Si [Fd-3m, no. 227], B substitutional by ML-DFT-HSE06 (remark: further charges may be stable) → transition level ε(0/−1) measured from the VBM 0.05 eV
Ag2 Al1 Ga1 O4 [Pbcn, no. 60], interstitial Ga by ML-r2SCAN with HSE06 band edges (remark: further charges may be stable) → transition level ε(0/−1) measured from the VBM 2.60 eV